Estimates for ideal, clean interfaces

With ML-r²SCAN+rVV10, we obtain for a RuO$_2$(110)/WSi$_2$(001) stack a work of interfacial separation of 3.56 J/m2.
Calculations on a Co$_2$Si(101)/Os(0001) stack with ML-r²SCAN+rVV10 yield a work of interfacial separation of 5.27 J/m2.
Calculations on a Nb$_3$Ge(110)/RbCaF$_3$(110) stack with ML-r²SCAN+rVV10 (remark: this method failed a lab check: work of separation) yield a work of interfacial separation of 0.98 J/m2.
Calculations on Fm-3m NaH(100) on Fd-3m La2Sn2O7(100) with ML-r²SCAN+rVV10 yield a work of interfacial separation of 1.36 J/m2.
With ML-r²SCAN+rVV10, we obtain for a ZrGe$_2$(021)/PrHg(110) stack a work of interfacial separation of 1.99 J/m2.
With ML-r²SCAN+rVV10, we obtain for P21/c Pt5Se4(001) on Cmcm AgCuS(110) (remark: this method failed a lab check: work of separation) a work of interfacial separation of 0.76 J/m2.
Calculations on an YbSi$_2$(11$\bar{2}$1)/Gd$_2$BiO$_2$(001) stack with ML-r²SCAN+rVV10 yield a work of interfacial separation of 2.03 J/m2.
Calculations on R-3m LiPb(01-12) on Cmc21 Si2N2O(100) with ML-r²SCAN+rVV10 (remark: this method failed a lab check: work of separation) yield a work of interfacial separation of 2.23 J/m2.
Calculations on Hf(0001)/Ti-terminated Ti$_2$SC(0001) with ML-r²SCAN+rVV10 (remark: this method has passed no lab check, and failed one on pairs that react) yield a work of separation (WoS) of 3.87 J/m2.
With ML-r²SCAN+rVV10, we obtain for P42/mnm TaO2(100) on Im-3m Fe(110) a work of interfacial separation of 2.32 J/m2.
With ML-r²SCAN+rVV10, we obtain for a ZrTe$_5$(010)/Mg$_2$Si(111) stack (remark: this method failed a lab check: work of separation) a work of interfacial separation of 0.41 J/m2.
Calculations on a rhombohedral MoS$_2$(0001)/KNO$_3$(11$\bar{2}$0) stack with ML-r²SCAN+rVV10 yield a work of interfacial separation of 0.25 J/m2.